ML-r2SCAN and r2SCAN+rVV10 predicts that Tl8Cd4Br9Cl3F4 (space group Fd-3) has a clamped-ion dielectric permittivity ε(∞) of 4.07.

ML-DFT (r2SCAN) gives Ca7Pd3O12 (space group C2) a clamped-ion permittivity ε∞ computed with the r2SCAN functional of 5.05.

ML-DFT (r2SCAN) gives Al5Ag5Te6S4 (space group I-42d) a clamped-ion dielectric permittivity ε(∞) of 6.74.

ML-r2SCAN+U and HSE06 gives K4FeO3 (space group Cc) a clamped-ion dielectric permittivity ε(∞) of 2.85.

ML-DFT (r2SCAN) gives NaAsSeS (space group R3m) a clamped-ion permittivity ε∞ computed with the r2SCAN functional of 10.1.

ML-DFT (r2SCAN) gives zirconium diphosphate (space group P-1) a clamped-ion dielectric permittivity ε(∞) of 2.71.

ML-HSE06, on the structure from r2SCAN+U predicts that Cu3WO6 (space group R-3) has a clamped-ion dielectric permittivity ε(∞) of 5.07.

ML-r2SCAN and HSE06 predicts that Ca4GaO(BO3)3 (space group Cm) has a clamped-ion dielectric permittivity ε(∞) of 2.79.